Estimated by a model fitted to DFT

estimated DFT-HSE06 predicts that a complex of a S-for-O substitution and a Sr-for-Hf substitution in HfO2 in Pca2_1, No. 29 has a binding energy of the complex (energy cost of separating the pair) for Fermi level at the host's own trapped hole's level of 0.9 eV.
surrogate DFT-HSE06 gives a complex of a vacant Ga site and an interstitial Cr atom in β-Ga2O3 in C2/m, No. 12 a binding energy of the complex (energy cost of separating the pair) for n-type limit, EF = Ec of 2.54 eV.
ML-predicted DFT-HSE06 gives Ti on Al's site next to interstitial Co in α-Al2O3 in R-3c (remark: shallow levels aren't counted) a (2+/+) charge transition level above the VBM of 3.47 eV.